{"formula": "MnNbB2Rh2", "sg": "Pnma", "xc": "ML-r2SCAN", "E_form [eV/atom]": -0.56}
{"formula": "Ru63Zn", "sg": "Fmm2", "xc": "ML-r2SCAN", "E_form [eV/atom]": 0.03}